Learned estimates of DFT results for possibly hypothetical materials (not calculations):

crystal & symmetry & system & functional & remark & result \\
\hline
Hf$_2$Pd/CdTe(001) interface & - & - & ML-r2SCAN with HSE06 band edges & this method failed a lab check & electron Schottky barrier 0.35 eV \\
amorphous Sb63S37 & - & - & ML-r2SCAN+rVV10 & a learned potential made the glass & mass per unit volume 5.01 g/cc \\
ScZrS$_2$ & R-3m, #166 & - & ML-r2SCAN+rVV10 & - & ΔE$_f$ -1.93 eV per atom \\
Zn$_3$GeB$_6$O$_{14}$ & C2/m, #12 & neutral O-site vacancy (VO), O-rich & ML-r²SCAN & - & defect formation energy 5.28 eV \\
I4/mcm AgAuF4(100) on I-42m Cu2ZnSiTe4(001) & - & - & ML-r2SCAN+rVV10 & this method failed a lab check & work of separation W$_{sep}$ 0.82 J/m^2 \\
Ce$_3$NiC$_4$ & Immm, #71 & - & ML-r²SCAN & - & estimated electronic band gap 0.00 eV \\
Ba$_3$MnNb$_2$O$_9$ & P-3m1, #164 & (10-10) face, from the bulk band edges & ML-r²SCAN & - & E$_{vac}$ − E$_{VBM}$ 3.82 eV \\
Ce$_4$Th$_7$ZrN$_{16}$ & Pbam, #55 & - & ML-HSEsol & without LO-TO splitting & highest optical phonon frequency at Γ 686 cm⁻¹ \\
CaZrO3 & Pnma & (010) surface & ML-RPBE & - & DFT (RPBE) adsorption energy for O* 1.81 eV \\
C$_4$HN$_7$O$_3$ & P2$_1$/c, #14 & - & ML-HSE06 & - & high-frequency dielectric constant 2.91 \\
WB/InAlP$_2$(110) interface & - & - & ML-r2SCAN with HSE06 band edges & this method failed a lab check & electron Schottky barrier 0.93 eV \\
cubic LaPb$_3$(100) contact to rhombohedral Ga$_2$O$_3$(0001) & - & - & ML-r2SCAN+rVV10 with HSE06 band edges & this method failed a lab check & electron Schottky barrier 0.51 eV \\